Estimated by a model fitted to DFT

wurtzite GaN, As_N-F_N complex; surrogate HSE06; neutral-state association energy 0.84 eV
ferroelectric orthorhombic HfO2, K_i defect in the first coordination shell of a single K interstitial; ML-estimated HSE06; energy released by the reaction K_i(+1) + K_i(+1) → K_i–K_i(+2) -0.07 eV